{"formula": "BaAuTiSbO6", "sg": "F-43m", "xc": "ML-DFT-HSE06", "optical permittivity ε_opt": 5.37}
{"formula": "GeSiON2", "sg": "P2_1", "xc": "ML-DFT-HSE06", "optical permittivity ε_opt": 3.40}
{"formula": "Zn2Ge2AsP3", "sg": "C2", "xc": "ML-DFT-r2SCAN", "r2SCAN electronic dielectric constant": 11.1}
{"formula": "MgNiO2", "sg": "R-3m", "xc": "ML-r2SCANh", "optical permittivity ε_opt": 3.83}
{"formula": "BaLaCuSe3", "sg": "Cmcm", "xc": "ML-DFT-r2SCAN", "r2SCAN electronic dielectric constant": 6.49}
{"formula": "InC4O4·2H2O", "sg": "R-3", "xc": "ML-DFT-HSE06", "optical permittivity ε_opt": 2.62}
{"formula": "CaCuO2", "sg": "Cmcm", "xc": "ML-DFT-HSE06", "optical permittivity ε_opt": 4.27}
{"formula": "YMg3GaSeS5", "sg": "C2", "xc": "ML-r2SCAN and r2SCAN+rVV10", "optical permittivity ε_opt": 4.90}
{"formula": "SnCl4", "sg": "I41/amd", "xc": "ML-r2SCAN and r2SCAN+rVV10", "optical permittivity ε_opt": 2.85}
{"formula": "ordered In0.25Sc0.75N", "sg": "P222", "xc": "ML-DFT-r2SCAN", "r2SCAN electronic dielectric constant": 8.3}
{"formula": "NaNpO4", "sg": "Cmmm", "xc": "ML-r2SCAN+U and HSE06", "optical permittivity ε_opt": 3.90}
{"formula": "CaMg2MoN4", "sg": "Pmn21", "xc": "ML-DFT-HSE06", "optical permittivity ε_opt": 4.72}
{"formula": "NaBaZrF7", "sg": "Pnma", "xc": "ML-DFT-r2SCAN", "r2SCAN electronic dielectric constant": 2.35}
{"formula": "BeCdHg2S4", "sg": "I-42m", "xc": "ML-DFT-r2SCAN", "r2SCAN electronic dielectric constant": 6.94}
{"formula": "La4Al6O15", "sg": "C2/c", "xc": "ML-DFT-r2SCAN", "optical permittivity ε_opt": 3.31}
{"formula": "Rb6Mn6Ni3Se4S8", "sg": "P1", "xc": "ML-DFT-r2SCAN", "r2SCAN electronic dielectric constant": 5.65}
{"formula": "C4H8BF4LiO", "sg": "P2_1/c", "xc": "ML-r2SCAN and r2SCAN+rVV10", "optical permittivity ε_opt": 2.04}
{"formula": "BaBON", "sg": "P2_1/c", "xc": "ML-DFT-r2SCAN", "optical permittivity ε_opt": 3.74}
{"formula": "Lu2MoO6", "sg": "P2/c", "xc": "ML-DFT-r2SCAN", "optical permittivity ε_opt": 5.06}
{"formula": "Sc2SnO5", "sg": "Amm2", "xc": "ML-DFT-HSE06", "optical permittivity ε_opt": 3.64}
{"formula": "Ca5VO6", "sg": "C2/m", "xc": "ML-DFT-HSE06", "optical permittivity ε_opt": 3.62}
{"formula": "Al6O3P4", "sg": "Fd-3m", "xc": "ML-DFT-r2SCAN", "optical permittivity ε_opt": 6.69}
{"formula": "MgGa4As2S4", "sg": "I-42d", "xc": "ML-DFT-r2SCAN", "r2SCAN electronic dielectric constant": 6.56}
{"formula": "CsRbNi2Cr3O12", "sg": "P213", "xc": "ML-HSE06, on the structure from r2SCAN+U", "optical permittivity ε_opt": 3.49}
{"formula": "MgAl2HfN4", "sg": "Pc", "xc": "ML-DFT-r2SCAN", "optical permittivity ε_opt": 4.83}
{"formula": "Ag2MoO4 (silver(I) molybdate)", "sg": "Pnma", "xc": "ML-DFT-r2SCAN", "r2SCAN electronic dielectric constant": 4.59}
{"formula": "TlYHgTe3", "sg": "Cmcm", "xc": "ML-DFT-HSE06", "optical permittivity ε_opt": 9.8}
{"formula": "Sc2Se2O", "sg": "Cmcm", "xc": "ML-DFT-HSE06", "optical permittivity ε_opt": 7.49}
{"formula": "PTeS", "sg": "C2", "xc": "ML-DFT-r2SCAN", "r2SCAN electronic dielectric constant": 9.0}
{"formula": "B3CO6", "sg": "C2", "xc": "ML-DFT-r2SCAN", "r2SCAN electronic dielectric constant": 2.53}
{"formula": "Rb4La3Re2PbO12", "sg": "P-1", "xc": "ML-PBEsol+U", "optical permittivity ε_opt": 5.08}
{"formula": "GaBN2", "sg": "P2", "xc": "ML-DFT-r2SCAN", "r2SCAN electronic dielectric constant": 4.86}